Surrogate-model predictions

- SrMg(111) [Pm-3m] on top of KMgH3(110) [Pm-3m]: ML-predicted r2SCAN+rVV10 (remark: this method failed a lab check: work of separation) ideal work of separation (W_sep) 0.71 J m⁻²
- Sc2Te3(001) [Fddd] on top of Ag2BaSnS4(001) [I222]: ML-predicted r2SCAN+rVV10 ideal work of separation (W_sep) 0.54 J m⁻²
- Ga(010)/rhombohedral MoB2-structured MoB2(01−12): ML-predicted r2SCAN+rVV10 (remark: this method has passed no lab check, and failed one on pairs that react) separation work 2.7 J m⁻²
- CuPd(110)/β-YF3-structured YF3(010): ML-predicted r2SCAN+rVV10 (remark: this method failed a lab check: a work of adhesion's change between two substrates) separation work 0.46 J m⁻²
- Cu3Au(111)/fluorite-structured BaF2(110): ML-predicted r2SCAN+rVV10 (remark: this method failed a lab check: a work of adhesion's change between two substrates) separation work 0.41 J m⁻²
- Ag(111)/rhombohedral MoB2-structured MoB2(10−14): ML-predicted r2SCAN+rVV10 (remark: this method has passed no lab check, and failed one on pairs that react) separation work 2.29 J m⁻²
- Ca(001)/zircon-structured ZrSiO4(100): ML-predicted r2SCAN+rVV10 (remark: this method failed a lab check: a work of adhesion's change between two substrates) separation work 1.36 J m⁻²
- CuZn(110) on BaO-ended BaZrO3(001) (cubic perovskite structure): ML-predicted r2SCAN+rVV10 (remark: this method failed a lab check: a work of adhesion's change between two substrates) separation work 0.81 J m⁻²